Estimates, from a fitted model

For each compound: ML-estimated longitudinal acoustic velocity [km/s]; ML-estimated formation enthalpy [eV per atom]; ML-estimated melting temperature T_m [K]
Ba4SiP4 is 4.04, -1.15, 1616
K2NaBAs2 is 3.42, -0.43, 832
Zr3GeN2 is 6.7, -1.55, 2449
SiNi2Hg2H2O7 is 4.66, -1.39, 1098
Y0.97Tb0.03S is 5.7, -2.29, 2370
copper diiodide is 2.37, -0.23, 649
Ti0.978Nb0.09Ta0.01Al0.922 is 7.0, -0.39, 1776
GaGeTe3 is 2.89, -0.27, 840